Rough figures, taken from calculations and perturbed at random.

According to approximate HSE06 (VASP, unrelaxed), the segregation energy relative to the bulk for P substituting for Si in the amorphous Ti₀.₅₀(Si,Ge)0.50 contact film on Si₀.₅Ge₀.₅ (site 19 with 7 Ti, 1 Ge and 1 Si neighbors, wide sample 3) equals -0.98 eV.
Our approximate HSE06 estimate of the ΔEm for migration in the (0 0 1) plane for vacancy-assisted diffusion of substitutional Mg on Zn sites in zinc monoxide (ZnO) (charge state -2) is about 1.2 eV.
When wide sample 4 of the Si/amorphous Ti₀.₅₀Si₀.₅₀ interface with P in place of Si at site 6 of layer 1 (surrounded by 4 Ti and 3 Si) is treated with approximate r2SCAN (VASP, relaxed, k points: 3), the segregation energy relative to the bulk is about -0.7 eV.
Q: What is the approximate r2SCAN (VASP, relaxed) change in electron Schottky barrier height for the Sb-doped a-Y₀.₃₃Si₀.₆₇/Si contact (sample 2, dopant on Si site 1 in plane 2, with 4 Si neighbors)? A: -0.4 eV.
[approximate HSE06] The E_bind (Fermi energy at mid-gap, > 0 is attractive) for a boron–nitrogen divacancy in boron nitride (BN) (#216) (remark: v_N can rearrange into a lower defect) is about 3.6 eV.
The predicted migration energy along [0 0 1] for migration of the Ag interstitial in orthorhombic disilicon dinitride oxide (charge state 0, unpaired electrons: 1), using approximate r2SCAN, is about 0.09 eV.
